ZnBaF4 (#15) by ML-r²SCAN+U => universal anisotropy index 1.03
Sr3ScIrO6 (#167) by ML-r²SCAN => universal anisotropy index 0.31
CsP (#19) by ML-r²SCAN+rVV10 => universal anisotropy index 1.11
Ni2Ge2TeSe3 (#5) by ML-r²SCAN => universal anisotropy index 0.90
Hf7Ta3O15 (#1) by ML-r²SCAN => universal anisotropy index 0.33
S5Te4 (C2/m) by ML-r²SCAN => universal anisotropy index 6.4
MoPd4Au3 (#139) by ML-r²SCAN => universal anisotropy index 0.65
Tl8B12S15N10 (C2/m) by ML-r²SCAN => universal anisotropy index 4.4
YZr2Cu4Tc4 (#71) by ML-r²SCAN => universal anisotropy index 0.45
Fr2SnCl6 (#225) by ML-r²SCAN+rVV10 => universal anisotropy index 0.44
Hf2Al6Si (#12) by ML-r²SCAN => universal anisotropy index 0.48
SrRhO3 (Cmcm) by ML-r²SCAN => universal anisotropy index 0.31